Crystal, Symmetry, System, Functional, Remark, Result
Rb4MgCdSi2Te4S4, C2, N on S's site, "an ML model of the study of a defect (r2SCAN, against HSE06's band edges)", further charges may be stable, "defect formation energy (DFE) with E_F at the center of the band gap, under defect-favoring growth conditions 2.36 eV"
BaPdAgSb2, P4/nmm, (001) surface, ML-r2SCAN+rVV10, -, surface energy per unit area 0.95 J/m²
monoclinic Pb3ZrGe2O9, Cm, missing zirconium atom (V_Zr), ML-hybrid DFT (HSE06), further charges may be stable, (+/0) level relative to the valence band maximum 0.45 eV
monoclinic MgNi2F6, P21/m, -, ML-hybrid DFT (HSE06), -, estimated electronic band gap 6.18 eV
KCl(100) (Fm-3m) on top of Dy2O2Te(103) (I4/mmm), -, -, ML-r2SCAN+rVV10, this method failed a lab check, interfacial work of separation 0.55 J/m²
V2Fe3Ir, P63/mmc, -, ML-DFT (r2SCAN), -, E_f -0.12 eV per atom
"I41/amd Zr9S2(110) on Fm-3m SrO(100), fit 2", -, -, ML-r2SCAN+rVV10, this method failed a lab check, interfacial work of separation 1.33 J/m²
tetragonal HfRhTaAl, I-4m2, -, ML-DFT (r2SCAN), -, E_f -0.56 eV per atom
BiOI(001) (P4/nmm)/HgI2(001) (P42/nmc) heterojunction, -, -, ML-r2SCAN+rVV10 with HSE06 band edges, -, valence band offset of BiOI with respect to HgI2 -0.73 eV
MgLi7O8, R3m, -, ML-DFT (r2SCAN), -, direction-averaged coefficient of linear thermal expansion (CLTE) at room temperature 22.6 ppm/°C
cubic Ra2CaWO6, Fm-3m, -, ML-DFT (r2SCAN), -, hole effective mass 2.86 m₀
MnCuTe2, R-3m, -, ML-hybrid DFT (HSE06), -, estimated electronic band gap 0.00 eV